Estimates, from a fitted model

For each compound: ML-estimated second-order elastic constant C11 [GPa]; ML-estimated total thermal conductivity [W/(m K)]; ML-estimated enthalpy of formation from the elements [eV/atom]
PdCl [F-43m] | 50 9 -0.47
Cs3Sm3InAgS8 | 69 0.62 -1.73
CsRbCl2 [Fm-3m] | 35.6 1.1 -2.26
Si0.95Ge0.05C | 466 150 -0.34
Cr2O [P-31m] | 306 10 -1.08
Cs2.94K0.06SiF7 | 41.4 0.69 -3.33
CeGaNiSb3 | 130 10 -0.65
Se0.2Mn0.8O2 | 188 4.4 -1.66
Hf0.49Sc0.51Al3 [Pm-3m] | 191 57 -0.46
YMn6Sb4Ge2 | 135 4.2 -0.32
Sr5Tl3 | 33.7 3.2 -0.41
Cu2Ga | 165 100 -0.10
BaNa3Pt2O5 | 146 2.1 -1.57
LaC6 | 507 29 -0.12
Ni59Pt38.95Si2.05 [Fm-3m] | 290 62 -0.12
Zn4Sb2O9 | 217 5.1 -1.77
Zn0.41Co0.59O | 261 6.4 -1.47
NaHf2N3 | 373 9 -1.61
In7Au3 [Im-3m] | 98 54 -0.21
V0.57Ni0.43 | 288 10 -0.17
Nb0.9733Re0.0267 | 252 40 -0.04
ScIr3 [P63/mmc] | 362 33 -0.62
Ca2In3Ni7 | 145 23 -0.29
Zn0.28Cd0.72S | 91 5.7 -0.84